Predictions of a model fitted to DFT for known or invented materials (not simulated directly)

1. (0 1 0)-oriented Au2Ge6La3Zn2 surface (Pm): ML-r2SCAN scalar surface stress ½ Tr f (positive if tensile) 1.0 N/m
2. (0001)-oriented Ge3OZr5 surface (P6_3/mcm): ML-r2SCAN scalar surface stress ½ Tr f (positive if tensile) 1.2 N/m
3. (1 0 1)-oriented Ba3PdZn2 surface (Pnma): ML-r2SCAN scalar surface stress ½ Tr f (positive if tensile) 0.3 N/m
4. FrB3F10 (Fm-3m), (111) surface: ML-r2SCAN scalar surface stress ½ Tr f (positive if tensile) 0.1 N/m
5. CoGeF6 (P-1), (111) surface: ML-r2SCAN scalar surface stress ½ Tr f (positive if tensile) 0.4 N/m
6. (10-12)-oriented CePPd surface (P6_3/mmc): ML-r2SCAN scalar surface stress ½ Tr f (positive if tensile) 0.7 N/m
7. (1 0 0)-oriented BaO5PdSc2 surface (P4/mbm): ML-r2SCAN scalar surface stress ½ Tr f (positive if tensile) 0.4 N/m
8. (1 1 0)-oriented full-Heusler Co2HfSi surface: ML-r2SCAN scalar surface stress ½ Tr f (positive if tensile) 4.2 N/m
9. (0001)-oriented Al3Hf2Ni surface (P6_3/mmc): ML-r2SCAN scalar surface stress ½ Tr f (positive if tensile) 2.4 N/m
10. (1 0 0)-oriented Ga2VZr2 surface (P4/mbm): ML-r2SCAN scalar surface stress ½ Tr f (positive if tensile) 1.2 N/m
11. (1 0 0)-oriented MgMo4Pt surface (Cmcm): ML-r2SCAN scalar surface stress ½ Tr f (positive if tensile) 2.3 N/m
12. (0 0 1)-oriented CoFe2Si2 surface (I4/mmm): ML-r2SCAN scalar surface stress ½ Tr f (positive if tensile) 1.5 N/m
13. (0 0 1)-oriented Ca2FFeO3 surface (P4/nmm): ML-r2SCAN+U scalar surface stress ½ Tr f (positive if tensile) 1.3 N/m
14. ThS2 (Fm-3m), (331) surface: ML-r2SCAN scalar surface stress ½ Tr f (positive if tensile) 1.3 N/m
15. (1 0 0)-oriented Po4Zr3 surface (I-43d): ML-r2SCAN+rVV10 scalar surface stress ½ Tr f (positive if tensile) 0.6 N/m
16. YLa (Pmma), (013) surface: ML-r2SCAN scalar surface stress ½ Tr f (positive if tensile) 0.6 N/m
17. (1 0 0)-oriented NiPd2Te4 surface (C2/m): ML-r2SCAN scalar surface stress ½ Tr f (positive if tensile) 1.1 N/m
18. Li3AlCdSiF12 (Pmn21), (100) surface: ML-r2SCAN scalar surface stress ½ Tr f (positive if tensile) 0.3 N/m
19. (20-25)-oriented Cu3Ni surface (R-3m): ML-r2SCAN scalar surface stress ½ Tr f (positive if tensile) 1.9 N/m
20. tantalum digermanide (TaGe2) (Pnma), (1 0 0) slab: ML-r2SCAN scalar surface stress ½ Tr f (positive if tensile) 1.7 N/m
21. (1 0 0)-oriented PPd5Sb surface (P4/mmm): ML-r2SCAN scalar surface stress ½ Tr f (positive if tensile) 1.5 N/m
22. (1 0 3)-oriented Ag3Al2Na surface (P4/mmm): ML-r2SCAN scalar surface stress ½ Tr f (positive if tensile) 0.9 N/m
23. (1 0 0)-oriented AlLi2O4 surface (Fd-3m): ML-r2SCAN scalar surface stress ½ Tr f (positive if tensile) 0.4 N/m
24. (1 0 0)-oriented CdHfSe surface (P2_1/m): ML-r2SCAN+rVV10 scalar surface stress ½ Tr f (positive if tensile) 0.3 N/m
25. Ca2SnSe4 (Pnma), (121) surface: ML-r2SCAN+rVV10 scalar surface stress ½ Tr f (positive if tensile) 0.3 N/m
26. (1 0 3)-oriented Mn2Sn2Sr surface (I4/mmm): ML-r2SCAN scalar surface stress ½ Tr f (positive if tensile) 0.5 N/m
27. (1 7 0)-oriented HfPd6Pt5 surface (Immm): ML-r2SCAN scalar surface stress ½ Tr f (positive if tensile) 2.7 N/m
28. (1 0 3)-oriented ScSe3 surface (P2_1/m): ML-r2SCAN+rVV10 scalar surface stress ½ Tr f (positive if tensile) 0.2 N/m
29. (1 0 3)-oriented AsAuMn surface (P4/nmm): ML-r2SCAN scalar surface stress ½ Tr f (positive if tensile) 1.1 N/m
30. (11-20)-oriented MgO6SiW surface (P312): ML-r2SCAN scalar surface stress ½ Tr f (positive if tensile) 0.0 N/m
31. PbTb2Se4 (P2/m), (001) surface: ML-r2SCAN+rVV10 scalar surface stress ½ Tr f (positive if tensile) 0.1 N/m
32. (1 1 0)-oriented CRe2Si2Y2 surface (I4/m): ML-r2SCAN scalar surface stress ½ Tr f (positive if tensile) 0.8 N/m